Machine-learning estimates for materials that may not exist (not first-principles results).

formula  functional  mass density (ρ) [g/cm³]
amorphous S70Y23Sr7 oxynitride with 20% N  an ML model of a learned potential  3.7
glassy Ge-Al-O-N (cation ratio Ge:Al = 57:43, N/(N+O) = 0.4)  an ML model of a learned potential  3.6
amorphous Ti54Si32Ta14 oxide  an ML model of a learned potential  3.9
glassy La0.38Mg0.32Si0.3Ox  an ML model of a learned potential  4.5
amorphous As79Ti21 oxide  an ML model of a learned potential  3.7
glassy La-Si-Al-O-N (cation ratio La:Si:Al = 47:43:10, N/(N+O) = 0.36)  an ML model of a learned potential  4.8
glassy Si–As–Sb–S (23 at.% Si, 9 at.% As, 35 at.% Sb and 33 at.% S)  an ML model of a learned potential  3.7
amorphous As81Ta19 oxide  an ML model of a learned potential  4.3
amorphous Ge49Si17Se34  an ML model of a learned potential  4.3
amorphous Ge44Se38As18  an ML model of a learned potential  4.7
amorphous Al66Si26Y8 oxide  an ML model of a learned potential  2.9
amorphous Te12As11Sb7Se70  an ML model of a learned potential  4.6
glassy Al0.41Sr0.33Si0.26Ox  an ML model of a learned potential  3.3
amorphous Si51Sb11Se38  an ML model of a learned potential  3.7
glassy Al0.39Si0.3Sr0.17Y0.14Ox  an ML model of a learned potential  3.3
glassy Si-La-O-N (cation ratio Si:La = 78:22, N/(N+O) = 0.13)  an ML model of a learned potential  3.3